rhombohedral SnCo8Sc3 in #160 / ML-DFT (r2SCAN) / predicted E_gap: 0.0 eV
trigonal LaCa2P2 in #164 / ML-DFT (r2SCAN) / predicted E_gap: 0.0 eV
orthorhombic IrCeSb in #62 / ML-DFT (r2SCAN) / predicted E_gap: 0.0 eV
tetragonal Ga2CaH2 in #87 / ML-DFT (r2SCAN) / predicted E_gap: 0.0 eV
tetragonal UInBa2O6 in #87 / ML-DFT (r2SCAN) / predicted E_gap: 2.1 eV
rhombohedral Ti4LaS8 in #166 / ML-DFT (r2SCAN) / predicted E_gap: 0.0 eV
Ta6I2NCl6 in P-31m / ML-r2SCAN+rVV10 / predicted E_gap: 0.0 eV
cubic MoCu6NbLa4Sr4 in #216 / ML-r2SCAN+rVV10 / predicted E_gap: 0.0 eV
rhombohedral Mg2FeAlTi2P6O24 in #146 / ML-r2SCAN+U / predicted E_gap: 3.0 eV
monoclinic Cu3NiCa2As4 in #13 / ML-DFT (r2SCAN) / predicted E_gap: 0.0 eV
trigonal Cs3YSc2 in #164 / ML-DFT (r2SCAN) / predicted E_gap: 0.0 eV
orthorhombic PtZn3O5 in #55 / ML-DFT (r2SCAN) / predicted E_gap: 1.4 eV
cubic Ru3B5 in #229 / ML-DFT (r2SCAN) / predicted E_gap: 0.0 eV
cubic Cu7NaSb8F48 in #225 / ML-DFT (r2SCAN) / predicted E_gap: 0.0 eV
monoclinic In3BiTe6 in #14 / ML-r2SCAN+rVV10 / predicted E_gap: 0.7 eV
monoclinic MgGa2H8 in #15 / ML-r2SCAN+rVV10 / predicted E_gap: 4.8 eV